Every entry in this file is a machine-learned estimate of what the listed functional would return, not a calculated or measured result. Some random noise has been added.

The estimated HSE06 functional places the interstitial trapping energy for a single Zr interstitial held at a vacancy decorated with four C on adjacent substitutional sites in Ge (remark: all defects neutral) at 6.3 eV.
We report the estimated HSE06 pair binding energy (neutral charge states, negative if unbound) for Mg occupying one Ge site in the first coordination shell of Pt at an interstitial site in SiGe (F-43m) as 3.6 eV.
Estimated association energy (energy released on pairing, with all species neutral) for SiGe with a single Na interstitial sitting right next to an extra Cu atom between lattice sites (estimated HSE06): about 1.0 eV.
Estimated HSE06 | a substitutional Te atom adjacent to Pd at a site normally held by Ge in germanium | defect binding energy (pair and separate parts all uncharged, positive means bound) | 2.5 eV
Estimated HSE06 | interstitial Ti as a nearest neighbour of P occupying one Si site in silicon (remark: all defects neutral) | defect-defect binding energy | about 0.8 eV
If estimated HSE06 is used for a defect pair in SiGe with Li occupying one Si site next to the V_Si defect, the resulting binding energy (energy released when two neutral defects form a neutral pair) is 1.84 eV.
Turning to one B atom in an interstitial position attached to a vacancy with one Be on neighbouring lattice sites in silicon, the estimated HSE06 neutral-interstitial binding energy amounts to 6.24 eV.
Modelling interstitial Ti paired with Li at an interstitial site at nearest-neighbour distance in Ge with estimated HSE06, one finds that the pair dissociation energy (energy needed to split the neutral pair into isolated neutral defects) is 1.0 eV.
Within estimated HSE06, the full dissociation energy (cost of separating the cluster into a vacancy and individual dopants, all neutral) for a vacancy whose nearest neighbours include two Al and two S in silicon comes to 7.7 eV.
Result for a single Ag interstitial held at a complex of one vacancy and three Al on adjoining lattice sites in germanium, estimated HSE06 level, interstitial binding energy (relative to the existing neutral cluster and a distant neutral interstitial, positive if bound): about 3.13 eV.
Applied to a complex of the Li_i defect and a single C atom replacing Ge at nearest-neighbour separation in SiGe (F-43m), estimated HSE06 gives the pair stabilization energy (energy saved by combining two neutral defects into a neutral complex) as -0.1 eV.
Here the binding energy (separated minus paired, all defects neutral) for the first-neighbour pair formed by one Nb atom in an interstitial position and Au substituting for Si in Si (Fd-3m) is given by estimated HSE06 as 1.9 eV.
